compound & symmetry & case & theory & remark & result \\
\hline
amorphous SiO$_{2}$–HfO$_{2}$ dielectric stack incorporating a layer of Po–In–O with cation fractions of 75% Po and 25% In & - & - & ML-r²SCAN & a learned potential made the glass; this method failed a lab check; the HfO2 is largely crystalline & V$_{t}$ shift -0.718 V \\
PbCoGeO$_{4}$ & P2$_{1}$, monoclinic & - & ML-HSE & - & high-frequency dielectric constant ε$_{∞}$ 3.90 \\
VYO$_{4}$ & I$\bar{4}$, tetragonal & (1 0 0) face & ML-r²SCAN & - & r2SCAN-calculated adsorption energy E$_{ads}$ for NH$_{3}$ -1.25 eV \\
SrZnGaIr$_{2}$ & C2/c, monoclinic & - & ML-r2SCAN+rVV10 & - & estimated VBM–CBM gap 0.00 eV \\